- 4H-SiC–Y0.9Si0.1O1.33N0.15 interface: ML-r²SCAN with hybrid band edges (remark: a learned potential made the glass; this method failed a lab check) electron barrier 0.30 eV
- GaN–Ti2Y2O7 interface: ML-r²SCAN with hybrid band edges (remark: a learned potential made the glass; this method failed a lab check) electron barrier 1.06 eV
- amorphous Ca0.9Sc0.1O1.05 on In2AsP: ML-r²SCAN with hybrid band edges (remark: a learned potential made the glass; this method failed a lab check) electron barrier 2.46 eV
- GaN–BSe0.91N0.39 interface: ML-r²SCAN with hybrid band edges (remark: a learned potential made the glass; this method failed a lab check) electron barrier 2.10 eV
- GaN–Ge0.7Ta0.3O2.15 interface: ML-r²SCAN with hybrid band edges (remark: a learned potential made the glass; this method failed a lab check) electron barrier 1.40 eV
- AlGaAs2–Ta0.6Si0.4O2.3 interface: ML-r²SCAN with hybrid band edges (remark: a learned potential made the glass; this method failed a lab check) electron barrier 0.63 eV
- amorphous Ti0.9Nd0.1O1.95 on 4H-SiC: ML-r²SCAN with hybrid band edges (remark: a learned potential made the glass; this method failed a lab check; 4f levels left out) electron barrier -0.41 eV
- GaSb–InO1.29N0.14 interface: ML-r²SCAN with hybrid band edges (remark: a learned potential made the glass; this method failed a lab check) electron barrier -0.97 eV
- monolayer WS2–Sc0.6Zr0.4O1.7 interface: ML-r²SCAN with hybrid band edges (remark: a learned potential made the glass; this method failed a lab check) electron barrier 1.99 eV
- amorphous Nb0.8Hf0.2O2.4 on GaAs: ML-r²SCAN with hybrid band edges (remark: a learned potential made the glass; this method failed a lab check) electron barrier 0.69 eV
- monolayer MoSe2–Sc0.7Ga0.3O1.5 interface: ML-r²SCAN with hybrid band edges (remark: a learned potential made the glass; this method failed a lab check) electron barrier 1.87 eV
- GaN–Sn0.8N0.2O2.1 interface: ML-r²SCAN with hybrid band edges (remark: a learned potential made the glass; this method failed a lab check) electron barrier -0.85 eV
- amorphous Sr0.6La0.4O1.2 on Si: ML-r²SCAN with hybrid band edges (remark: a learned potential made the glass; this method failed a lab check) electron barrier 1.12 eV
- 4H-SiC–Sm0.6Hf0.4O1.7 interface: ML-r²SCAN with hybrid band edges (remark: a learned potential made the glass; this method failed a lab check; 4f levels left out) electron barrier 0.23 eV
- SiGe3–Zr0.9Ta0.1O2.05 interface: ML-r²SCAN with hybrid band edges (remark: a learned potential made the glass; this method failed a lab check) electron barrier 1.72 eV
- Si–Sc0.5Si0.5O0.7N0.7 interface: ML-r²SCAN with hybrid band edges (remark: a learned potential made the glass; this method failed a lab check) electron barrier 1.46 eV
- 4H-SiC–SiO1.71N0.19 interface: ML-r²SCAN with hybrid band edges (remark: a learned potential made the glass; this method failed a lab check) electron barrier 2.93 eV
- Si–Hf0.6Ta0.4O2.2 interface: ML-r²SCAN with hybrid band edges (remark: a learned potential made the glass; this method failed a lab check) electron barrier 1.02 eV
- GaN–Zr0.8Si0.2O1.22N0.52 interface: ML-r²SCAN with hybrid band edges (remark: a learned potential made the glass; this method failed a lab check) electron barrier 1.02 eV
- GaN–Al0.5Y0.5O1.09P0.27 interface: ML-r²SCAN with hybrid band edges (remark: a learned potential made the glass; this method failed a lab check) electron barrier 1.70 eV
- SiGe3–Al0.5La0.5O0.91N0.39 interface: ML-r²SCAN with hybrid band edges (remark: a learned potential made the glass; this method failed a lab check) electron barrier 1.90 eV
- 3C-SiC–Si0.8Ta0.2O1.8N0.2 interface: ML-r²SCAN with hybrid band edges (remark: a learned potential made the glass; this method failed a lab check) electron barrier 2.54 eV
- amorphous Nd0.8Zn0.2O1.4 on 4H-SiC: ML-r²SCAN with hybrid band edges (remark: a learned potential made the glass; this method failed a lab check; 4f levels left out) electron barrier -0.37 eV
- GaAs–TixGe1−xO2 (x = 0.7) interface: ML-r²SCAN with hybrid band edges (remark: a learned potential made the glass; this method failed a lab check) electron barrier 0.98 eV
- Si–Tm0.8Y0.2O1.5 interface: ML-r²SCAN with hybrid band edges (remark: a learned potential made the glass; this method failed a lab check; 4f levels left out) electron barrier 1.63 eV
- monolayer WSe2–Al0.9Y0.1O1.5 interface: ML-r²SCAN with hybrid band edges (remark: a learned potential made the glass; this method failed a lab check) electron barrier 1.49 eV
- InP–Ta0.6P0.4O2.5 interface: ML-r²SCAN with hybrid band edges (remark: a learned potential made the glass; this method failed a lab check) electron barrier 2.20 eV
- amorphous Sc0.8Ta0.2O1.7 on SiGe: ML-r²SCAN with hybrid band edges (remark: a learned potential made the glass; this method failed a lab check) electron barrier 1.79 eV
- InGaP2–Ga2O3 interface: ML-r²SCAN with hybrid band edges (remark: a learned potential made the glass; this method failed a lab check) electron barrier -0.08 eV
- monolayer WS2–Ge2In2O7 interface: ML-r²SCAN with hybrid band edges (remark: a learned potential made the glass; this method failed a lab check) electron barrier -0.95 eV
- Si–SiO1.71N0.19 interface: ML-r²SCAN with hybrid band edges (remark: a learned potential made the glass; this method failed a lab check) electron barrier 2.92 eV
- GaN–Lu0.8Si0.2O1.6 interface: ML-r²SCAN with hybrid band edges (remark: a learned potential made the glass; this method failed a lab check) electron barrier 1.96 eV